Neural-network predictions for known or invented materials (not calculations)

crystal	space group	functional	result
Zr2TaSn	No. 123	ML-DFT (r2SCAN)	stiffness coefficient c33 169 GPa
Mg5Pt4In	No. 123	ML-DFT (r2SCAN)	SOC-corrected cohesive energy 3.84 eV/atom